Calculated results with some random noise added

alpha-Al2O3 (R-3c), Fe on Al's site | approximate HSE06 | transition level ε(0/1+) measured from the VBM 1.24 eV
4H-SiC (P63mc), F on C's site next to Ti on Si's site | approximate HSE06 | transition level ε(1−/0) measured from the VBM 2.37 eV